Surrogate-model predictions

## I4/mmm In(101) on Fm-3m YSb(100)
surrogate r2SCAN+rVV10 results
work per unit area to separate the interface into two free surfaces: 0.8 J m⁻²

## orthorhombic Hf$_3$AlN(010) with a L12 Ni$_3$Si(100) overlayer
surrogate r2SCAN+rVV10 results
work per unit area to separate the interface into two free surfaces: 5.1 J m⁻²

## tetragonal HfO$_2$(101) with an orthorhombic CrSBr(001) overlayer
surrogate r2SCAN+rVV10 results
work per unit area to separate the interface into two free surfaces: 0.2 J m⁻²

## tetragonal TaO$_2$(100) with a MAX-phase V$_2$GaC(0001) overlayer
surrogate r2SCAN+rVV10 results
work per unit area to separate the interface into two free surfaces: 3.7 J m⁻²

## hexagonal Ti$_2$GaC(10$\bar{1}$0) with a CrB-type TaB(001) overlayer
surrogate r2SCAN+rVV10 results
work per unit area to separate the interface into two free surfaces: 3.1 J m⁻²

## hexagonal Nb$_3$S$_4$(10$\bar{1}$0) with a pyrite-type PdAs$_2$(110) overlayer
surrogate r2SCAN+rVV10 results
work per unit area to separate the interface into two free surfaces: 1.4 J m⁻²

## Pm-3m NdB6(111) on P-3m1 HfSe2(0001)
surrogate r2SCAN+rVV10 results
remark: this method failed a lab check: work of separation
work per unit area to separate the interface into two free surfaces: 0.5 J m⁻²

## cubic PtSn$_2$(110) with a hexagonal Tc(10$\bar{1}$1) overlayer
surrogate r2SCAN+rVV10 results
work per unit area to separate the interface into two free surfaces: 3.2 J m⁻²

## orthorhombic Sc$_2$Se$_3$(001) with a tetragonal TiGa$_3$(001) overlayer
surrogate r2SCAN+rVV10 results
remark: this method failed a lab check: work of separation
work per unit area to separate the interface into two free surfaces: 1.3 J m⁻²

## trigonal ZrS$_2$(0001) with a tetragonal SnO$_2$(100) overlayer
surrogate r2SCAN+rVV10 results
work per unit area to separate the interface into two free surfaces: 0.3 J m⁻²

## cubic GeTe(100) with a cubic CrN(100) overlayer
surrogate r2SCAN+rVV10 results
work per unit area to separate the interface into two free surfaces: 0.8 J m⁻²

## defect chalcopyrite ZnIn$_2$Se$_4$(100) with a tetragonal CdGeAs$_2$(100) overlayer
surrogate r2SCAN+rVV10 results
work per unit area to separate the interface into two free surfaces: 0.8 J m⁻²

## Pnma HfSi(110) on F-43m GaP(100)
surrogate r2SCAN+rVV10 results
remark: this method failed a lab check: work of separation
work per unit area to separate the interface into two free surfaces: 1.9 J m⁻²

## orthorhombic Cr$_3$C$_2$(001) with a hexagonal Mg(10$\bar{1}$1) overlayer
surrogate r2SCAN+rVV10 results
work per unit area to separate the interface into two free surfaces: 2.6 J m⁻²

## R-3m Ba3P2O8(0001) on R-3c IrF3(01-12)
surrogate r2SCAN+rVV10 results
work per unit area to separate the interface into two free surfaces: 0.5 J m⁻²

## R-3 ZnTiO3(0001) on C2/c ZnSiO3(100)
surrogate r2SCAN+rVV10 results
work per unit area to separate the interface into two free surfaces: 1.9 J m⁻²

## cubic CsBr(110) with a cubic CoSi$_2$(110) overlayer
surrogate r2SCAN+rVV10 results
remark: this method failed a lab check: work of separation
work per unit area to separate the interface into two free surfaces: 0.5 J m⁻²

## hexagonal Ru$_2$B$_3$(10$\bar{1}$1) with a pyrite-type PdAs$_2$(100) overlayer
surrogate r2SCAN+rVV10 results
work per unit area to separate the interface into two free surfaces: 2.5 J m⁻²

## tetragonal Ba$_4$As$_2$O(001) with a bcc W(110) overlayer
surrogate r2SCAN+rVV10 results
remark: this method failed a lab check: work of separation
work per unit area to separate the interface into two free surfaces: 1.5 J m⁻²

## hcp Os(0001) with an orthorhombic Pd$_7$Se$_4$(010) overlayer
surrogate r2SCAN+rVV10 results
work per unit area to separate the interface into two free surfaces: 3.1 J m⁻²

## sulvanite-type Cu$_3$TaTe$_4$(100) with a tetragonal TiGa$_3$(112) overlayer
surrogate r2SCAN+rVV10 results
remark: this method failed a lab check: work of separation
work per unit area to separate the interface into two free surfaces: 0.9 J m⁻²

## trigonal AgScSe$_2$(10$\bar{1}$2) with an orthorhombic BeSiN$_2$(010) overlayer
surrogate r2SCAN+rVV10 results
work per unit area to separate the interface into two free surfaces: 0.9 J m⁻²

## R-3c NdAlO3(10-11) on P-31m PbSb2O6(11-20)
surrogate r2SCAN+rVV10 results
work per unit area to separate the interface into two free surfaces: 1.8 J m⁻²

## hexagonal PrBr$_3$(11$\bar{2}$0) with a tetragonal TiSb$_2$(101) overlayer
surrogate r2SCAN+rVV10 results
remark: this method failed a lab check: work of separation
work per unit area to separate the interface into two free surfaces: 0.4 J m⁻²

## mullite-type Bi$_2$Al$_4$O$_9$(010) with an orthorhombic Na$_2$PtO$_2$(001) overlayer
surrogate r2SCAN+rVV10 results
work per unit area to separate the interface into two free surfaces: 0.8 J m⁻²

## P63/mmc TiSe(10-10) on P-6m2 NbN(10-12)
surrogate r2SCAN+rVV10 results
work per unit area to separate the interface into two free surfaces: 2.8 J m⁻²

## rhombohedral B$_6$P(01$\bar{1}$2) with a tetragonal Nb$_5$Ge$_3$(101) overlayer
surrogate r2SCAN+rVV10 results
remark: this method failed a lab check: work of separation
work per unit area to separate the interface into two free surfaces: 3.7 J m⁻²

## rhombohedral LiRhO$_2$(0001) with a hexagonal Tm(10$\bar{1}$1) overlayer
surrogate r2SCAN+rVV10 results
remark: this method failed a lab check: work of separation
work per unit area to separate the interface into two free surfaces: 2.7 J m⁻²

## interface between In(101) and MgF$_2$(100)
surrogate r2SCAN+rVV10 results
remark: this method failed a lab check: a work of adhesion's change between two substrates
reversible work per unit area to separate the interface into two free surfaces: 0.3 J m⁻²

## orthorhombic Cu$_3$Sn(100) with an orthorhombic NiSi(001) overlayer
surrogate r2SCAN+rVV10 results
work per unit area to separate the interface into two free surfaces: 2.4 J m⁻²

## trigonal SrMg$_2$Sb$_2$(0001) with a tetragonal Ta$_2$B(001) overlayer
surrogate r2SCAN+rVV10 results
remark: this method failed a lab check: work of separation
work per unit area to separate the interface into two free surfaces: 1.6 J m⁻²

## cubic BaMoO$_3$(100) with a tetragonal V$_5$Si$_3$(100) overlayer
surrogate r2SCAN+rVV10 results
work per unit area to separate the interface into two free surfaces: 3.7 J m⁻²